Machine-learning estimates, not calculations

Q: What does ML-predicted HSE06 give for vacancy-mediated Sr diffusion on the C sublattice in 4H-silicon carbide (2+ charge state)?
A: The migration barrier is 4.78 eV.